Machine-learning estimates, not calculations

formula & theory & remark & ideal work of separation [J/m2] \\
\hline
Hf3AlN(001) covered by CuMnAs(001) & ML-estimated r2SCAN+rVV10 & - & 3.39 \\
LiF(100) covered by TiB(001) & ML-estimated r2SCAN+rVV10 & this method failed a lab check: work of separation & 0.85 \\
SrAl4O7(100) covered by PtSi(100) & ML-estimated r2SCAN+rVV10 & this method failed a lab check: work of separation & 0.93 \\
P4/mmm MnGa(001) on I-42d MgSiAs2(101) & ML-estimated r2SCAN+rVV10 & this method failed a lab check: work of separation & 2.09 \\
Sb2TeSe2(0001) covered by Nb6C5(110) & ML-estimated r2SCAN+rVV10 & this method failed a lab check: work of separation & 1.69 \\
TiB2(0001) covered by hexagonal YSi2(10-11) & ML-estimated r2SCAN+rVV10 & - & 3.96 \\
KSmS2(0001) covered by LaSeF(10-12) & ML-estimated r2SCAN+rVV10 & - & 0.39 \\
NdPt2(100) covered by Ba3SnO(111) & ML-estimated r2SCAN+rVV10 & - & 2.11 \\
Tl(0001)/YF3(001) & ML-estimated r2SCAN+rVV10 & this method failed a lab check: a work of adhesion's change between two substrates & 0.42 \\
Pa(110) covered by MoN(11-20) & ML-estimated r2SCAN+rVV10 & - & 4.76 \\
SrCl2(111) covered by Li2CeP2(0001) & ML-estimated r2SCAN+rVV10 & - & 0.23 \\
NiS(02-21) covered by Y3Ge5(001) & ML-estimated r2SCAN+rVV10 & - & 1.81 \\
ZnAl2S4(110) covered by Sr2Nb2O7(010) & ML-estimated r2SCAN+rVV10 & - & 0.7 \\
P-6m2 ZrTe(10-10) on Pm-3m RbCaF3(110) & ML-estimated r2SCAN+rVV10 & this method failed a lab check: work of separation & 0.41 \\
PbTe(110) covered by Bi2Al4O9(010) & ML-estimated r2SCAN+rVV10 & - & 0.36 \\
Ta(110) on LiCl(110) (rock salt structure) & ML-estimated r2SCAN+rVV10 & this method failed a lab check: a work of adhesion's change between two substrates & 0.72 \\